Properties predicted by machine learning (not simulated directly)

ML-DFT (r2SCAN) run on La₆ZnIn₅ [Cmmm] finished: imaginary relative permittivity (2nk) at 633 nm = 22.3